However they are worded, all statements below give machine-learned estimates of the named method's results, not calculations or measurements. Some random noise has been added.

The value we adopt for the ML-estimated HSE06 total binding energy of a single S2V defect in silicon (remark: all defects neutral) is 5.6 eV.
Using ML-estimated HSE06, we find that the neutral-pair binding energy for a single Ag interstitial as a nearest neighbour of a substitutional N atom in Ge is 1.2 eV.
The table lists the ML-estimated HSE06 pair binding energy for a defect pair in anatase TiO2 with Mn on the Ti sublattice next to a single Au atom replacing Ti (remark: all defects neutral) as 0.4 eV.
Checked the ML-estimated HSE06 pair binding energy (neutral charge states, negative if unbound) for a vacancy left by a missing Si atom next to the Zn interstitial in 3C-SiC and got about 8.65 eV.
With ML-estimated HSE06, the binding energy (separated minus paired, all defects neutral) for Sb on the Ge sublattice and Si at a site normally held by Ge in adjacent positions in the germanium lattice is about 0.59 eV.
In ML-estimated HSE06, the defect-defect binding energy associated with Al at an interstitial site and an extra Nb atom between lattice sites side by side in SiGe (F-43m) (remark: all defects neutral) is 0.79 eV.
For the work of separation of a film of Al(111) on N-ended Ti3AlN(001) (antiperovskite structure) with a sheet density of 1.2e15 F atoms per cm² at the interface (remark: this method has passed no lab check, and failed one on pairs that react), ML-estimated r2SCAN+rVV10 yields 0.9 J/m².
